Approximate values: calculated results with some random noise added.

Q: What is the approximate r²SCAN+rVV10 work of separation for the Pd$_{4}$S(100)/NbIr$_{3}$(110) interface? A: about 4.44 J/m².
Result for the Ag(100)/WC(10$\bar{1}$0) interface, approximate r²SCAN+rVV10 level, work of separation: about 2.4 J/m².
The approximate r²SCAN+rVV10 number for the work of separation of P63/mmc AgAlO2(11-20) on P63mc AlN(10-10) is about 2.98 J/m².
Applied to the Ta$_{2}$Se$_{3}$(10$\bar{1}$)/OsSb$_{2}$(101) interface (remark: this method failed a lab check: work of separation), approximate r²SCAN+rVV10 gives the work of separation as about 1.01 J/m².
For reference, the approximate r²SCAN+rVV10 work of separation for a Sc(0001) coating on In$_{2}$O$_{3}$(110) (bixbyite structure) (remark: the interface didn't stay intact; this method failed its lab check) is 5.9 J/m².
For the TaO$_{2}$(100)/Ti$_{3}$Ge(101) interface, approximate r²SCAN+rVV10 gives the work of separation as about 2.36 J/m².
At the approximate r²SCAN+rVV10 level, the work of separation for P6222 TaGe2(0001) on R-3m KLaS2(0001) (remark: this method failed a lab check: work of separation) is 0.2 J/m².
In approximate r²SCAN+rVV10, the work of separation associated with the TiC(100)/PtSi(100) interface is 2.9 J/m².
Method: approximate r²SCAN+rVV10; property: work of separation; structure: the hexagonal BN(0001)/BiOI(001) interface; value: 0.67 J/m².
